Machine-learning estimates, not calculations

{"formula": "LaPt2 (111) covered by PtSe2 (0001)", "xc": "ML-r2SCAN+rVV10", "work of separation [J/m²]": 1.7}
{"formula": "P63/mmc Hf(0001) on Cmc21 Ag5SbS4(110)", "xc": "ML-r2SCAN+rVV10", "remark": "this method failed a lab check: work of separation", "work of separation [J/m²]": 3.13}
{"formula": "C2/m TiO(20-1) on Pnnm In4Se3(010)", "xc": "ML-r2SCAN+rVV10", "remark": "this method failed a lab check: work of separation", "work of separation [J/m²]": 1.19}
{"formula": "CdP2 (110) covered by Nb3Te (110)", "xc": "ML-r2SCAN+rVV10", "remark": "this method failed a lab check: work of separation", "work of separation [J/m²]": 3.37}
{"formula": "Th2N2Te (101) covered by RbF (100)", "xc": "ML-r2SCAN+rVV10", "work of separation [J/m²]": 0.76}
{"formula": "SnNb2O6 (100) covered by Cu2GeTe3 (121)", "xc": "ML-r2SCAN+rVV10", "remark": "this method failed a lab check: work of separation", "work of separation [J/m²]": 0.45}
{"formula": "HfO2 (011) [Pbca] covered by SnSe (100) [Pnma]", "xc": "ML-r2SCAN+rVV10", "work of separation [J/m²]": 0.63}
{"formula": "CrB (010) covered by WC (10-10)", "xc": "ML-r2SCAN+rVV10", "work of separation [J/m²]": 6.56}
{"formula": "WN (10-10) covered by PtSb (10-10)", "xc": "ML-r2SCAN+rVV10", "work of separation [J/m²]": 0.74}
{"formula": "Fm-3m Ag(100) on Pm-3m Ca3SnO(110)", "xc": "ML-r2SCAN+rVV10", "remark": "this method failed a lab check: work of separation", "work of separation [J/m²]": 1.2}
{"formula": "TiGe2 (010) covered by MgPd (110)", "xc": "ML-r2SCAN+rVV10", "work of separation [J/m²]": 2.02}
{"formula": "YbHg (100) covered by Nb3Si (100)", "xc": "ML-r2SCAN+rVV10", "work of separation [J/m²]": 2.47}
{"formula": "Ti2GaN (0001) covered by Zr2Ni (211)", "xc": "ML-r2SCAN+rVV10", "work of separation [J/m²]": 4.09}
{"formula": "CsAu (110) covered by ferroelectric orthorhombic ZrO2 (110)", "xc": "ML-r2SCAN+rVV10", "work of separation [J/m²]": 0.77}
{"formula": "Cc Cu2SiS3(010) on Pm-3m K3AuO(110)", "xc": "ML-r2SCAN+rVV10", "work of separation [J/m²]": 0.8}
{"formula": "CaTi2O4 (001) covered by Ti5Si4 (001)", "xc": "ML-r2SCAN+rVV10", "work of separation [J/m²]": 2.23}
{"formula": "film of Hf (0001) on aluminium diboride-structured ScB2 (10−11)", "xc": "ML-r2SCAN+rVV10", "remark": "this method has passed no lab check, and failed one on pairs that react", "work of separation [J/m²]": 3.4}
{"formula": "Pd (111) covered by HfB12 (111)", "xc": "ML-r2SCAN+rVV10", "work of separation [J/m²]": 4.9}
{"formula": "Mg (10-10) covered by WP2 (021)", "xc": "ML-r2SCAN+rVV10", "work of separation [J/m²]": 1.81}
{"formula": "MgSiAs2 (110) covered by Pd7Se4 (110)", "xc": "ML-r2SCAN+rVV10", "remark": "this method failed a lab check: work of separation", "work of separation [J/m²]": 1.64}
{"formula": "Ti(0001) on RuO2(100) (rutile structure)", "xc": "ML-r2SCAN+rVV10", "remark": "this method has passed no lab check, and failed one on pairs that react", "work of separation [J/m²]": 7.75}
{"formula": "SrN6 (001) covered by CaSe (100)", "xc": "ML-r2SCAN+rVV10", "work of separation [J/m²]": 0.45}
{"formula": "film of Fe (110) on anti-CdI2-structured Ta2C (01−12)", "xc": "ML-r2SCAN+rVV10", "remark": "this method has passed no lab check, and failed one on pairs that react", "work of separation [J/m²]": 4.23}
{"formula": "LaOCl (001) covered by LaS (100)", "xc": "ML-r2SCAN+rVV10", "remark": "this method failed a lab check: work of separation", "work of separation [J/m²]": 0.9}